Calculated results with some random noise added

We ran approximate r2SCAN meta-GGA on $\mathrm{Au_{i}}$ diffusion in orthorhombic disilicon dinitride oxide (charge state +1) and found that its migration barrier E$_m$ in the [0 0 1] direction is 0.5 eV.

We ran approximate r2SCAN meta-GGA on $\mathrm{Mg_{i}}$ diffusion in β-trisilicon tetranitride (charge state +2) and found that its migration barrier E$_m$ in the [0 0 1] direction is 0.27 eV.